Machine-learning estimates, not calculations

ML-HSE06 run on monoclinic HfO2, Lu_Hf-Co_i complex (remark: shallow levels aren't counted) finished: transition level above valence band (-1/-2) = 5.31 eV
ML-predicted HSE06 run on 4H-SiC, As_C-P_Si complex (remark: shallow levels aren't counted) finished: transition level above valence band (+2/0) = 2.55 eV